Properties predicted by machine learning for known or invented materials:

ML-r²SCAN predicts that the (010) face of Sr3Ge2Sb4 (Pc) (from the bulk band edges) has a valence band maximum below the vacuum level of 3.89 eV.
ML-r²SCAN gives the (100) face of Li2Rb4P6O18·2H2O (P-1) (from the bulk band edges) a valence band maximum below the vacuum level of 6.89 eV.
ML-HSE gives the (111) face of TlRbCl2F2 (Cmcm) (from the bulk band edges) a valence band maximum below the vacuum level of 8.32 eV.
ML-HSE gives the (010) surface of RuNS (P21/c) (from the bulk band edges) a valence band maximum below the vacuum level of 5.46 eV.
ML-HSE predicts that the (113) face of ordered AlCd1.75Hg0.25CuTe4 (Cmm2) (from the bulk band edges) has a valence band maximum below the vacuum level of 5.40 eV.
ML-HSE gives the (100) face of TcVNiO7 (P213) (from the bulk band edges) a valence band maximum below the vacuum level of 9.35 eV.
ML-HSE predicts that the (0001) face of ZrY2GeTe6 (R-3m) (from the bulk band edges) has a valence band maximum below the vacuum level of 5.53 eV.
ML-r²SCAN gives the (011) face of Pb2Cd3Se4O12I2 (P2/c) (from the bulk band edges) a valence band maximum below the vacuum level of 6.50 eV.